Machine-learning estimates for known or invented materials (not simulated directly)

[ML-r²SCAN] orthorhombic Ca₂Sn, neutral missing Sn atom (v_Sn), at the Sn-rich extreme: E_form = 3.09 eV
[ML-r²SCAN] CdAs in Pbca, neutral missing As atom (v_As), at the As-rich extreme: E_form = 1.81 eV
[ML-r²SCAN] Y₄MgRu₅ in P4/mmm, neutral missing Y atom (v_Y), at the Y-rich extreme: E_form = 3.78 eV
[ML-r²SCAN] ordered ThGe₀.₅Si₀.₅ in Pmc2₁, neutral missing Ge atom (v_Ge), at the Ge-rich extreme: E_form = 2.48 eV
[ML-r²SCAN] TiGe in P2₁3, neutral missing Ge atom (v_Ge), at the Ge-rich extreme: E_form = 1.62 eV
[ML-r²SCAN] SrTlGaO₄ in Cmcm, neutral missing Sr atom (v_Sr), at the Sr-rich extreme: E_form = 9.71 eV
[ML-r²SCAN] MnLa₂ in P6/mmm, neutral missing Mn atom (v_Mn), at the Mn-rich extreme: E_form = 0.58 eV
[ML-r²SCAN] Ti₃AsSe₃ in P6₃/m, neutral missing Se atom (v_Se), at the Se-rich extreme: E_form = 3.66 eV
[ML-r²SCAN] Y2Cu2Te in P-6m2, neutral Te vacancy, Te-rich: E_form = 3.72 eV
[ML-r²SCAN] Mg₄Au₃ in R3̄m, neutral missing Mg atom (v_Mg), at the Mg-rich extreme: E_form = 1.23 eV
[ML-r2SCAN+rVV10] Sc₄SbS₃ in Pm3̄m, neutral missing Sc atom (v_Sc), at the Sc-rich extreme: E_form = 0.58 eV
[ML-r2SCAN+rVV10] GaMoS₂ in P4/mmm, neutral missing Ga atom (v_Ga), at the Ga-rich extreme: E_form = -0.41 eV
[ML-r²SCAN] ZnAu in P4/mmm, neutral Au vacancy, Au-rich: E_form = 0.53 eV
[ML-r²SCAN] InZr₂As₂ in P4bm, neutral missing In atom (v_In), at the In-rich extreme: E_form = 0.88 eV
[ML-r2SCAN+rVV10] BaGaTe₃ in P2₁/c, neutral missing Ba atom (v_Ba), at the Ba-rich extreme: E_form = 5.94 eV
[ML-r²SCAN] Ti₆Ni₁₇Ge₄Si₃ in I4/mmm, neutral missing Ni atom (v_Ni), at the Ni-rich extreme: E_form = 0.40 eV
[ML-r2SCAN+U] Mg₆MnO₈ in P6₃/mmc, neutral missing Mn atom (v_Mn), at the Mn-rich extreme: E_form = 11.36 eV
[ML-r2SCAN+rVV10] CuZn₂GaTe₄ in I4̄, neutral missing Te atom (v_Te), at the Te-rich extreme: E_form = 3.02 eV
[ML-r²SCAN] scheelite ZrGeO₄, neutral missing Zr atom (v_Zr), at the Zr-rich extreme: E_form = 16.49 eV
[ML-r²SCAN] Ba₂ZnMoO₆ in Pmc2₁, neutral missing O atom (v_O), at the O-rich extreme: E_form = 4.22 eV
[ML-r²SCAN] Ca₂Zr₇O₁₆ in R3̄, neutral missing O atom (v_O), at the O-rich extreme: E_form = 6.21 eV
[ML-r2SCAN+rVV10] Li₂ZnGeS₄ in Pmn2₁, neutral missing S atom (v_S), at the S-rich extreme: E_form = 2.35 eV
[ML-r²SCAN] Sr2CuAgN in P4/mmm, neutral N vacancy, N-rich: E_form = 1.84 eV
[ML-r²SCAN] Tl₈Co₇Si₈Ge₆ in P4/m, neutral missing Co atom (v_Co), at the Co-rich extreme: E_form = 1.37 eV
[ML-r²SCAN] Ag₂CuTaTe₄ in P4̄2m, neutral missing Cu atom (v_Cu), at the Cu-rich extreme: E_form = 0.97 eV
[ML-r2SCAN+rVV10] La₂ScIn₂ in P6/mmm, neutral missing La atom (v_La), at the La-rich extreme: E_form = 2.20 eV
[ML-r²SCAN] Sr3MoO6 in P21/c, neutral Sr vacancy, Sr-rich: E_form = 8.24 eV
[ML-r²SCAN] Zr₂ON₂ in Pnma, neutral missing O atom (v_O), at the O-rich extreme: E_form = 5.46 eV
[ML-r²SCAN] MgPt₃ in P6₃/mmc, neutral missing Pt atom (v_Pt), at the Pt-rich extreme: E_form = 1.05 eV
[ML-r²SCAN] SbB₃O₆ in Cmc2₁, neutral missing Sb atom (v_Sb), at the Sb-rich extreme: E_form = 5.86 eV
[ML-r²SCAN] CuMg₂TaO₆ in P1, neutral missing O atom (v_O), at the O-rich extreme: E_form = 1.68 eV
[ML-r²SCAN] SnGe₄O₉ in C2, neutral missing Ge atom (v_Ge), at the Ge-rich extreme: E_form = 6.85 eV